Formula  Space group  Case  Functional  Remark  Result
MgTi$_{4}$Te$_{8}$  C2  -  ML-r²SCAN, quasi-harmonic to first order  -  direction-averaged linear expansion coefficient α$_{L}$(300 K) computed with the r2SCAN functional 14.3 ppm/K
amorphous As40Sb21Ge9Te30  -  -  ML-r²SCAN with HSE06's shift  a learned potential made the glass; this method failed a lab check  estimated E$_{g}$ (Tauc) 0.52 eV
Sr₂HfRuO₆  C2/m  neutral O vacancy (V_O), O-rich chemical potentials  ML-r²SCAN  -  defect formation energy 4.65 eV
cubic CsPbF$_{3}$ (100) on a tetragonal BaHCl (101) substrate, fit 4  -  -  ML-r²SCAN+rVV10  this method failed a lab check  work of interfacial separation 0.64 J/m²
CaCdAsH  R$\bar{3}$m  -  ML-HSE06  -  estimated bandgap 1.61 eV
Sc$_{2}$MnFeRh$_{2}$  Pmn2$_{1}$  -  ML-r²SCAN  -  electrical resistivity at 300 K 48 μΩ·cm
W$_{4}$Ni$_{15}$Ge  P4/mmm  -  ML-r²SCAN  -  estimated bandgap 0.00 eV
Ba0.5Pb0.5HfO3/SrZr0.75Hf0.25O3 on BaSnO3(001)  -  -  an ML model of a dielectric-dependent hybrid+SOC  this method failed a lab check  conduction band step from Ba$_{0.5}$Pb$_{0.5}$HfO$_{3}$ to SrZr$_{0.75}$Hf$_{0.25}$O$_{3}$ 0.75 eV